Estimates, from a fitted model

Columns: ML-estimated E_g [electron-volts]; ML-estimated melting temperature [kelvins]
KNi2BCl2O3 is 3.67 1208
Ge0.8Si0.2C (P63mc) is 2.86 1880
Ga2SiPbO6 is 3.98 1395
Ce(BiO2)3 is 1.98 1444
TiCdBr6 (P-1) is 2.05 632
Rb3Er3As4S16 is 2.30 1014
BaIn2SnBi2Se9 is 1.07 1092
In2Tc2O7 is 1.10 1761
RbDy2Cu3S5 is 2.13 1445
Bi2Te2.15S0.85 is 0.25 885
Sr1.68Ba0.2Ta15O32 is 0.32 2072
TaCu0.1Ag0.9Se2O7 is 3.26 1048
Te2As2O9 is 3.93 960
Sr2CoPd2S2O2 is 1.17 1444
Mg3Se7Pt2 is 1.05 1232
MgTl2S4 is 1.68 865
CoAlO3 (Pnma) is 2.34 1923
In1.05Cu1.56Se1.44 is 1.00 1056
SrCaO2 is 6.12 2662
ErV6Se8 is 0.26 1773
AgGa2SbSe2 is 0.96 1037
Sb13S18I3Br is 1.66 814
Co1.44Cr1.56O4 is 2.49 2066
RbTbGeS4 is 3.13 1302
Rb1.5Cs0.5SnI4Br2 is 1.54 668
Na0.85Cu0.15AsSe2 is 1.59 691
CuIr2O4 is 0.74 1484
NaAlS2 is 4.34 1269
VGaSb3S7 is 1.16 979
Nd5Cu6Te7O4 is 1.56 1538
La2MnW0.1Se1.9O2 is 1.54 1791
Sm3SiAgO7 is 3.99 1918